Crystal & Space group & Method & Onset of direct absorption at 10 per μm [eV] \\
\hline
ordered TiSn₁.₅Ge₁.₅Se₄S₄ & P3m1 & ML-r²SCAN+rVV10 shifted to the HSE06 gap & 2.16 \\
Li2HgGeTe4 & I-42m & ML-r²SCAN+rVV10 shifted to the HSE06 gap & 1.90 \\
Ta₃Ga₃HgPtO₁₅ & P1 & ML-r²SCAN shifted to the HSE06 gap & 4.16 \\
Bi₃NiAlS₇ & P6₃ & ML-r²SCAN shifted to the HSE06 gap & 2.79 \\